Estimated by a model fitted to DFT

{"formula": "silicon", "case": "Ga on the Si sublattice paired with an extra Cl atom between lattice sites at nearest-neighbour distance", "xc": "ML-estimated HSE06", "binding energy (positive if they attract) (Fermi level at mid-gap) [eV]": 0.76}
{"formula": "C", "sg": "Fd-3m", "case": "O substituting for C paired with a Mn atom at an interstitial site", "xc": "ML-predicted HSE06", "pair binding energy at total charge +2 [eV]": 2.37}
{"formula": "hexagonal La2O3", "sg": "P-3m1", "case": "In replacing a La atom paired with Sr on the La site", "xc": "ML-predicted HSE06", "remark": "shallow levels aren't counted", "location of ε(-1/-3) above the valence band edge [eV]": 4.78}
{"formula": "zinc-blende SiGe", "sg": "F-43m", "case": "Mg at a site normally held by Si immediately neighbouring Mg on the Si sublattice, an ordered alloy", "xc": "surrogate HSE06", "remark": "shallow levels aren't counted", "ε(0/-1) − E_V [eV]": 0.19}
{"formula": "beta-Ga2O3", "sg": "C2/m", "case": "gallium vacancy next to a manganese atom at an interstitial site", "xc": "estimated HSE06", "remark": "shallow levels aren't counted", "transition level above valence band (+1/0) [eV]": 1.77}
{"formula": "HfO2", "sg": "Pca21", "case": "Fe substituting for Hf adjacent to one Cu atom in an interstitial position", "xc": "estimated HSE06", "remark": "shallow levels aren't counted", "thermodynamic -1/-3 level above the valence band [eV]": 5.36}
{"formula": "α-GaN", "case": "nearest-neighbour pair of interstitial Cr and one Ga atom in an interstitial position", "xc": "surrogate HSE06", "remark": "shallow levels aren't counted", "position of the +2/+1 level above the VBM [eV]": 2.05}
{"formula": "HfSiO4", "sg": "I41/amd", "case": "Cd migration by the interstitial mechanism, zircon-type, charge 0", "xc": "ML-r2SCAN", "migration barrier [eV]": 0.27}